Estimated by a model fitted to DFT

| Crystal | Method | Ideal work of separation [J m-2] |
|---|---|---|
| ScAlCO(10-11) on a hexagonal BN(0001) substrate | ML-r2SCAN+rVV10 | 0.4 |